To the reader: each result here is what a machine-learned model estimates the named functional would give, not a calculation or measurement. Some random noise has been added.

Method: ML-HSE06; property: binding energy (energy released when two neutral defects form a neutral pair); structure: θ-Al2O3 containing In at a site normally held by Al and a single Mo interstitial as nearest neighbours; value: 1.0 eV.
With the ML-HSE06 functional, the binding energy (drop in energy from two distant neutral defects to one neutral pair) for the nearest-neighbour configuration of a single Ru atom replacing Si and one Pd atom in an interstitial position in silicon works out to 1.5 eV.
The ML-HSE06 data give the binding energy (cost of moving the two defects far apart, all species neutral) for a defect pair in SiGe with one Al atom in place of a host Ge atom next to one Hf atom in an interstitial position as 1.38 eV.
We consider an interface holding a sheet density of 2.0e14 C atoms per cm² between Cu(111) and NiGe(210) (MnP structure) (remark: not checked against measurements), for which the ML-r2SCAN film-substrate work of separation (including relaxation, with the impurity remaining on the surface where it is more stable) is 2.10 J/m².
If ML-HSE06 is used for the complex formed when one Nb atom in an interstitial position joins a cluster of one Ga substituted next to a vacancy in Ge, the resulting interstitial detachment energy (cost of moving the added interstitial far from the cluster, all species neutral) is 2.77 eV.
The dopant segregation energy (positive if the dopant prefers the semiconductor interior to every interface site) for Sn substituting for Si where Re (hcp) meets Si(111) (remark: an idealized interface), according to ML-r2SCAN, is -0.4 eV.
In this work, the defect-pair binding energy for a single Si vacancy paired with Ru substituting for Si at nearest-neighbour distance in SiGe (remark: all defects neutral) at the ML-HSE06 level is about 0.4 eV.
The segregation energy (minimum dopant energy over interface sites minus its energy within the semiconductor) that ML-r2SCAN assigns to Cl at an interstitial site at the buried interface of Mo-covered SiGe(110) (remark: an idealized interface) is -3.3 eV.
Estimated defect binding energy (pair and separate parts all uncharged, positive means bound) for the first-neighbour pair formed by substitutional Se on the O site and the Bi-on-O substitution in HfO2 (Pca21) (ML-HSE06): 0.28 eV.
Density functional theory with ML-r2SCAN puts the interfacial work of separation for the Pd(111)/ZnO(10-10) (wurtzite structure) boundary decorated with a sheet density of 9.9e14 Cl atoms per cm² (remark: not checked against measurements) at 0.4 J/m².
We report the ML-HSE06 association energy (energy released on pairing, with all species neutral) for Cl occupying one Si site and the Fe-on-Si substitution on neighbouring sites in Si (Fd-3m) as about 2.13 eV.
Checked the ML-r2SCAN dopant segregation energy (best interface site relative to the semiconductor interior, negative if the interface is preferred) for substitutional N at an interface site in the amorphous In0.8Nb0.2O1.7/Si(001) stack (remark: an idealized interface; a learned potential made the glass) and got -1.82 eV.
With ML-HSE06, the binding energy (neutral pair relative to its separate neutral parts, positive if bound) for a defect pair in rutile SnO2 with an extra H atom between lattice sites next to one Bi atom in place of a host O atom is 0.2 eV.
Estimated pair dissociation energy (energy needed to split the neutral pair into isolated neutral defects) for La on the Ga sublattice next to an extra Co atom between lattice sites in GaP (F-43m) (ML-HSE06): 0.3 eV.
Note on an interface holding O at 0.44 monolayer coverage between NiAl(110) and NiSi(111) (MnP structure) (remark: this method has passed no lab check, and failed one on pairs that react): relaxed work of separation (impurity left on the energetically preferred surface) with ML-r2SCAN+rVV10 is 1.60 J/m2.
Using ML-HSE06, we find that the pairwise binding energy for an extra Cu atom between lattice sites and Fe at an interstitial site side by side in Y2O3 (remark: all defects neutral) is 0.4 eV.
